ML-r2SCAN meta-GGA gives the (219) surface of Cr2Rh3 (I4/mmm, #139) a surface energy of 2.3 J/m^2. ML-r2SCAN meta-GGA predicts that InMn2Pt3 (Cmmm, #65) has a ΔHf of -0.7 eV per atom. ML-r2SCAN meta-GGA predicts that SiTaOxNy glass (Si:Ta = 76:24, O:N = 63:37) (remark: a learned potential made the glass) has a dielectric constant κ (static) of 8. ML-r2SCAN with HSE06 band edges predicts that LaPt2 on SiGe(110) (remark: this method failed a lab check) has a barrier height ΦBn of 0.7 eV. ML-r2SCAN meta-GGA gives the (010) surface of PtSb2 (C2/c, #15) a surface energy of 0.9 J/m^2. ML-r2SCAN meta-GGA gives Ag2CaGeSe4 (I222, #23) a static εr of 17. ML-r2SCAN+rVV10 predicts that monoclinic ZrTe3(001) with an orthorhombic Pd3Te2(010) overlayer (remark: this method failed a lab check) has a W_sep of 0.8 J/m^2. ML-r2SCAN with HSE06 band edges predicts that scandium on the copper site (ScCu) in CuO2Sc (R-3m, #166) (remark: further charges may be stable) has a (1+/0) level relative to the valence band maximum of 2.5 eV.